# Output of a DFT surrogate for real and hypothetical materials

Calculations on La(SeH)2Cl in P21/m with ML-r2SCAN meta-GGA yield a m_e* of 1.1 m0. With ML-r2SCAN+rVV10, we obtain for BeSi2Sb2 in P1 a m_e* of 0.3 m0. With ML-r2SCAN+U+rVV10, we obtain for Ca2MnO3(PO4) in Pnma a m_e* of 5 m0. With ML-r2SCAN+U, we obtain for nickel manganese tin oxide (NiMnSn2O6) in P-42c a m_e* of 0.3 m0. With ML-r2SCAN meta-GGA, we obtain for Hg4SiO4 in P-421c a m_e* of 0.6 m0. With ML-r2SCAN+U, we obtain for CoMn(CO3)2 in R-3 a m_e* of 10 m0. Calculations on NdSbO4 in P21/c with ML-r2SCAN meta-GGA yield a m_e* of 0.5 m0. Calculations on SrBe2(BO3)Br3 in P-1 with ML-r2SCAN meta-GGA yield a m_e* of 0.4 m0. With ML-r2SCAN+rVV10, we obtain for sodium calcium aluminum arsenide (NaCaAlAs2) in Cmc21 a m_e* of 0.4 m0. With ML-r2SCAN meta-GGA, we obtain for tin tantalum vanadium oxide (SnTaV3O12) in R3c a m_e* of 2.5 m0. Calculations on Mg6As2PN in P21/c with ML-r2SCAN+rVV10 yield a m_e* of 0.3 m0. With ML-r2SCAN meta-GGA, we obtain for strontium magnesium aluminum nitride (SrMg2Al2N4) in Cm a m_e* of 0.4 m0.